Estimated by a model fitted to DFT

* LiTaO3 (R3c), H migration by the interstitial mechanism, rhombohedral, charge -1: estimated HSE migration barrier 0.72 eV
* 4H-silicon carbide (P63mc), Sb-Ba pair (Sb_Si–Ba_C): ML-HSE complex binding energy for Ba_C[1-] + Sb_Si[1+] ⇌ (Ba_C–Sb_Si)[0] (> 0 is attractive) 1 eV
* monoclinic hafnium dioxide, W-W pair (W_Hf–W_Hf): ML-predicted HSE complex binding energy for neutral defects (> 0 is attractive) 0.17 eV
* ZrSiO4 (zirconium orthosilicate) (I41/amd), vacancy-Ca pair (V_O–Ca_Si): ML-estimated HSE (remark: shallow levels aren't counted) trap level Et − Ev (2+/0) 1.17 eV
* θ-aluminium oxide, Nb-Ge pair (Nb_Al–Ge_Al): ML-predicted HSE complex binding energy for Ge_Al[1-] + Nb_Al[1-] ⇌ (Ge_Al–Nb_Al)[2-] (> 0 is attractive) 0.23 eV
* CdTe (F-43m), N migration by the interstitial mechanism, zinc-blende, charge -1: estimated r²SCAN migration barrier 0.9 eV
* quartz-type germanium oxide, Na-La pair (Na_Ge–La_Ge): ML-predicted HSE (remark: shallow levels aren't counted) trap level Et − Ev (2-/3-) 4.02 eV
* bixbyite In2O3 (Ia-3), As on In's site next to P on O's site: ML-HSE (remark: shallow levels aren't counted) trap level Et − Ev (7+/5+) 0.59 eV